{"formula": "Sc2ZrPt3", "sg": "Cmmm", "xc": "ML-r²SCAN", "ρλ along the worst axis [×10⁻¹⁶ Ω m²]": 9.8}